Output of a DFT surrogate (not simulated directly)

With ML-DFT (r2SCAN), we obtain for HfRhSr₂O₆ (space group No. 4) a rms Fermi velocity of 1.47 ×10⁵ m/s.

With ML-DFT (r2SCAN), we obtain for Ag2SrIr2 (space group C2/c) a rms Fermi velocity of 3.71 ×10⁵ m/s.

With ML-DFT (r2SCAN), we obtain for Gd₂Ra₃O₇ (space group No. 139) a rms Fermi velocity of 2.80 ×10⁵ m/s.

With ML-DFT (r2SCAN), we obtain for Ni₉TaGa₂ (space group No. 123) a rms Fermi velocity of 2.21 ×10⁵ m/s.